Approximate values from a learned model for known or invented materials.

Calculations on Ca14HfSe7O9 in P21/c with ML-r2SCAN + spin-orbit coupling yield a r2SCAN gap with SOC of 2.86 eV.
Calculations on C14H12Ag2Hf2O4 in C2/c with ML-r2SCAN + spin-orbit coupling yield a r2SCAN gap with SOC of 2.86 eV.
Calculations on RbIr in Pm-3m with ML-r2SCAN + spin-orbit coupling yield a r2SCAN gap with SOC of 0.50 eV.
Calculations on LaAlF6 in R-3m with ML-r2SCAN + spin-orbit coupling yield a r2SCAN gap with SOC of 6.85 eV.
Calculations on C15H9TaO4 in P-1 with ML-r2SCAN + spin-orbit coupling yield a r2SCAN gap with SOC of 2.60 eV.
With ML-r2SCAN + spin-orbit coupling, we obtain for Na6Pb2O7 in P1 a r2SCAN gap with SOC of 1.44 eV.
Calculations on Mg3Sn2O7 in Cmc21 with ML-r2SCAN + spin-orbit coupling yield a r2SCAN gap with SOC of 3.31 eV.
With ML-r2SCAN + spin-orbit coupling, we obtain for USeF4 in R3m a r2SCAN gap with SOC of 0.63 eV.
With ML-r2SCAN + spin-orbit coupling, we obtain for Lu(CH3ON)2(HCO2)3 in C2 a r2SCAN gap with SOC of 5.12 eV.
With ML-r2SCAN + spin-orbit coupling, we obtain for Ba3Y3AlGa2O12 in P-1 a r2SCAN gap with SOC of 4.40 eV.
With ML-r2SCAN + spin-orbit coupling, we obtain for SrGe7P12 in R-3 a r2SCAN gap with SOC of 1.26 eV.
Calculations on LiTl2SnBr5 in Cmc21 with ML-r2SCAN + spin-orbit coupling yield a r2SCAN gap with SOC of 2.35 eV.
With ML-r2SCAN + spin-orbit coupling, we obtain for Mg3Be4As4Se in R-3m a r2SCAN gap with SOC of 1.07 eV.
With ML-r2SCAN + spin-orbit coupling, we obtain for Sr2CaBr6 in P21/c a r2SCAN gap with SOC of 5.26 eV.
Calculations on CH5FO4PSc in P212121 with ML-r2SCAN + spin-orbit coupling yield a r2SCAN gap with SOC of 5.67 eV.
With ML-r2SCAN + spin-orbit coupling, we obtain for Na3Ir2H9 in P63/mmc a r2SCAN gap with SOC of 2.15 eV.